compound, space group, method, optical permittivity ε_opt
YAlSeO5, Pbam, ML-r²SCAN, 3.8
Zn2Pt(SiO4)2, P-1, ML-HSE06, 3.5